Crystal & Method & Remark & Work of separation W_sep [J/m^2] \\
\hline
Cmcm NiB(010) on P21/m HfSe3(10-1), fit 2 & ML-r²SCAN+rVV10 & this method failed a lab check & 0.9 \\
I4/mmm Mn2Au(001) on Pca21 CoAsS(010) & ML-r²SCAN+rVV10 & this method failed a lab check & 2.2 \\
CsAuCl3(100) with a K2PdCl6(100) overlayer, coincidence cell 2 & ML-r²SCAN+rVV10 & this method failed a lab check & 0.2 \\
I4/mcm SrS2(112) on P4/nmm NaMgAs(001) & ML-r²SCAN+rVV10 & this method failed a lab check & 0.6 \\
PbBrF(001) with a Pt(111) overlayer & ML-r²SCAN+rVV10 & this method failed a lab check & 0.7 \\
P-6m2 TaN(11-20) on Pna21 CdP2(100) & ML-r²SCAN+rVV10 & this method failed a lab check & 2.0 \\
Pnma Ni2Si(001) on Im-3m Cr(110), fit 2 & ML-r²SCAN+rVV10 & this method failed a lab check & 4.4 \\
ZrMo2O8(20-1) with a Mg(0001) overlayer, coincidence cell 2 & ML-r²SCAN+rVV10 & this method failed a lab check & 2.3 \\